Surrogate-model predictions

Crystal & Theory & Work of separation [J/m²] \\
\hline
I4/mmm MoSi2(101) on I4/mcm Ni2B(211) & ML-predicted r2SCAN+rVV10 & 4.2 \\